Estimated by a model fitted to DFT

estimated r2SCAN+rVV10 predicts that the monoclinic Pd$_{7}$Se$_{2}$(001)/tetragonal ScVO$_{4}$(101) interface (remark: this method failed a lab check: work of separation) has a W$_{sep}$ of 0.92 J/m².
estimated r2SCAN+rVV10 predicts that the cubic SiGe(110)/cubic ZrOS(100) interface has a W$_{sep}$ of 1.6 J/m².
estimated r2SCAN+rVV10 gives P63/mmc NiSb(10-11) on Pm-3m VRh3(100) a W$_{sep}$ of 3.7 J/m².
estimated r2SCAN+rVV10 gives Pb(001) on TiN(001) (rock salt structure) (remark: this method has passed no lab check, and failed one on pairs that react) a W$_{sep}$ of 0.8 J/m².